Surrogate-model predictions

We ran ML-r2SCAN+rVV10 on I4/mmm TiAl3(001) on Fd-3m HfW2(100) and found that its work of separation is 4.85 J/m².
When the P3_121 IrGe4 (0001)/I4_1/amd NbBO4 (100) interface is calculated with ML-r2SCAN+rVV10 (remark: this method failed a lab check: work of separation), the work of separation is 1.02 J/m².
When the Pca2_1 ZrO2 (100)/R-3 MnTiO3 (10-14) interface is calculated with ML-r2SCAN+rVV10, the work of separation is 1.85 J/m².
When P63/mmc LaSeF(10-10) on Fd-3m Ge(110) is calculated with ML-r2SCAN+rVV10, the work of separation is 0.47 J/m².
We ran ML-r2SCAN+rVV10 on the P6_3/mmc Nb2AlC (0001)/Fd-3m YRh2 (100) interface and found that its work of separation is 4.36 J/m².
When I4/mmm TiGa3(001) on Im-3m Cr(100) is calculated with ML-r2SCAN+rVV10, the work of separation is 2.83 J/m².
We ran ML-r2SCAN+rVV10 on the Fm-3m ScSb (100)/P4_2/mnm IrO2 (100) interface and found that its work of separation is 3.18 J/m².
When the Fm-3m Au (110)/F-43m NbFeSb (110) interface is calculated with ML-r2SCAN+rVV10 (remark: this method failed a lab check: work of separation), the work of separation is 2.78 J/m².
We ran ML-r2SCAN+rVV10 on the I4/mmm NbPd3 (101)/P312 SrGeTeO6 (11-22) interface (remark: this method failed a lab check: work of separation) and found that its work of separation is 4.2 J/m².
When the Pnma SrCO3 (100)/P4mm BaTiO3 (100) interface is calculated with ML-r2SCAN+rVV10, the work of separation is 0.88 J/m².
We ran ML-r2SCAN+rVV10 on the Pmmn Cu3Sn (100)/P6/mmm ThIr5 (0001) interface and found that its work of separation is 3.89 J/m².
When the I4/mcm Fe2B (001)/Pm-3n Nb3Sn (100) interface is calculated with ML-r2SCAN+rVV10, the work of separation is 4.48 J/m².